These calculated values have been blurred a little, so none is exact.

For Y migration by the vacancy mechanism in SnO2 (P42/mnm, rutile, on Sn's site, paired with a vacancy of Sn, charge -5) (remark: r2SCAN's barrier changed by -0.40 eV from the smaller supercell to the larger, so it may not be converged in the cell's size; The guest and the vacancy have formal charges of one sign, so they may repel, and be kept together only by the definition), we find the approximate r2SCAN highest transition-state energy among solute hops to be 1.67 eV.
Density functional theory with approximate r2SCAN puts the highest transition-state energy among solute hops for vacancy-assisted diffusion of substitutional phosphorus on nitrogen sites in β-N₄Si₃ (+1 charge state) (remark: At the highest saddle the closed shell isn't the lowest electronic state) at about 3.33 eV.
The entry for C migration by the vacancy mechanism in TiO2 (I41/amd, anatase, on O's site, paired with a vacancy of O, charge 0) records the approximate HSE06 highest transition-state energy among solute hops as about 1.57 eV.
Property: highest transition-state energy among solute hops; system: vacancy-assisted diffusion of substitutional gold on rhodium sites in Rh; approximate r2SCAN value: 1.56 eV.
If you need the highest transition-state energy among solute hops for vacancy-assisted diffusion of substitutional cadmium on magnesium sites in MgO (-2 charge state), approximate r2SCAN gives about 1.50 eV.
Based on approximate r2SCAN, the highest transition-state energy among solute hops for vacancy-assisted diffusion of substitutional magnesium on zinc sites in TeZn (-2 charge state) is estimated at about 0.67 eV.
Next is vacancy-assisted diffusion of substitutional sulfur on phosphorus sites in InP (neutral), where approximate r2SCAN puts the highest transition-state energy among solute hops at 1.52 eV.
For vacancy-assisted diffusion of substitutional titanium on nickel sites in fluorite-type NiSi₂ (remark: In r2SCAN the search met a form with two or more host atoms on other elements' sites, 1.3 eV under the path's top; The r2SCAN search in 96 sites also met a path whose top is at only about 2.2 eV), the highest transition-state energy among solute hops expected from approximate r2SCAN is 2.60 eV.
At the approximate HSE06 level, the highest transition-state energy among solute hops for vacancy-assisted diffusion of substitutional titanium on scandium sites in bixbyite O₃Sc₂ (-2 charge state) is 3.0 eV.
Result for vacancy-assisted diffusion of substitutional zirconium on hafnium sites in monoclinic HfO₂ (-4 charge state), approximate HSE06 level, highest transition-state energy among solute hops: 1.90 eV.
Here the highest transition-state energy among solute hops for vacancy-assisted diffusion of substitutional zinc on scandium sites in bixbyite O₃Sc₂ (-4 charge state) (remark: The guest and the vacancy have formal charges of one sign, so they may repel, and be kept together only by the definition) is given by approximate r2SCAN as 1.98 eV.
The approximate r2SCAN data give the highest transition-state energy among solute hops for Cl migration by the vacancy mechanism in CdTe (F-43m, zinc-blende, on Te's site, paired with a vacancy of Te, charge +3) (remark: The guest and the vacancy have formal charges of one sign, so they may repel, and be kept together only by the definition; The lowest form's or the saddle's largest moves, in the smaller cell and then in HSE06, add up to over 0.8 Å, so HSE06's value is less sure) as about 0.65 eV.
